None of the values below was calculated or measured; each is a machine-learned estimate of what the named method would yield. Some random noise has been added.

Going by ML-estimated HSE06, the binding energy (energy released when two neutral defects form a neutral pair) for a single Te atom replacing S and a single Ag adatom on neighbouring sites in monolayer WS2 should be 0.0 eV.
Note on a pair of adjacent defects in θ-Al2O3 comprising the Si-on-Al substitution and an interstitial Zn atom: defect-pair binding energy (all species neutral, positive for attraction) with ML-estimated HSE06 is -0.7 eV.
Evaluating the relaxed work of separation (impurity left on the energetically preferred surface) for the Cr(110)/Pd2Si(10-11) (Fe2P structure) stack with 1.3e15 atoms/cm² of F between the layers (remark: this method has passed no lab check, and failed one on pairs that react) with ML-estimated r2SCAN+rVV10 gives 0.53 J/m².
With exchange and correlation described by ML-estimated HSE06, the binding energy (separated minus paired, all defects neutral) for a pair of adjacent defects in polar orthorhombic HfO2 comprising Al at an interstitial site and the Sn-on-Hf substitution is about 1.3 eV.
Note on the Cu3Au(111)/CrB-type VB(101) stack with 1/4 ML of C between the layers (remark: this method has passed no lab check, and failed one on pairs that react): film-substrate work of separation (including relaxation, with the impurity remaining on the surface where it is more stable) with ML-estimated r2SCAN+rVV10 is 2.6 J/m².
The ML-estimated r2SCAN relaxed interfacial work of separation for Au(111)/Ti-ended Ti2SC(0001) (211 MAX structure) with H at 4.8 atoms per nm² between film and substrate (remark: not checked against measurements) is 2.31 J/m².
The work of separation after relaxation that ML-estimated r2SCAN+rVV10 assigns to Pd(111) on TiN(001) (rock salt structure) with 11.2 atoms/nm² of S where the two meet (remark: this method has passed no lab check, and failed one on pairs that react) is 1.15 J/m2.
For reference, the ML-estimated HSE06 binding energy (separated minus paired, all defects neutral) for the nearest-neighbour pair of a substitutional vanadium atom and Ta at a site normally held by Ge in Ge (Fd-3m) is 1.0 eV.
The ML-estimated HSE06 data give the binding energy for an interstitial Cl atom paired with a single Mn atom replacing Ge at nearest-neighbour distance in Ge (remark: all defects neutral) as about 1.3 eV.
The ML-estimated r2SCAN value of the segregation energy per dopant atom for interstitial Cr at an interface site in the Mo2B/Si(001) stack (remark: an idealized interface) is -1.98 eV.
ML-estimated r2SCAN predicts the segregation energy per dopant atom for an interstitial Ag atom at the Ti (hcp)/Si(110) interface (remark: an idealized interface) to be -2.7 eV.
With exchange and correlation described by ML-estimated r2SCAN, the impurity-modified work of separation for Rh(001)/delafossite-type PdCoO2(01-12) with 10.4 Mn atoms per square nanometre between film and substrate (remark: not checked against measurements) is 2.9 J/m².
In the case of substitutional In sitting between the amorphous Dy2O3 film and the SiGe(001) surface (remark: an idealized interface; a learned potential made the glass), the bulk-to-interface segregation energy from ML-estimated r2SCAN is -0.1 eV.
Evaluating the separation energy per unit area (after relaxation, impurity kept on the side that minimizes the energy) for Sn(100) on ZrN(001) (rock salt structure) with Cl at 1.9 atoms per nm² trapped beneath the film (remark: this method has passed no lab check, and failed one on pairs that react) with ML-estimated r2SCAN+rVV10 gives 1.0 J/m².
ML-estimated HSE06 | Cr on a host lattice site with one Ti atom in an interstitial position as its nearest neighbour in germanium | neutral complex binding energy | 2.67 eV
Density functional theory with ML-estimated HSE06 puts the capture energy (drop in energy on adding one neutral interstitial to the neutral cluster) for a dopant-vacancy complex of composition C2V in Si (Fd-3m) with the Zr interstitial attached at 5.1 eV.
With ML-estimated r2SCAN+rVV10, the relaxed separation work (lower of the values for leaving the impurity on the film or on the substrate) for an interface holding F at a coverage of 1/2 ML between Pb(001) and X2 oxyorthosilicate-type Y2SiO5(001) (remark: this method failed a lab check: a work of adhesion's change between two substrates) is 1.2 J/m².
Entry for the 1NN complex of a single Nb interstitial with Br substituting for O in In2O3 (Ia-3) (remark: all defects neutral): ML-estimated HSE06 defect-pair binding energy = -1.2 eV.
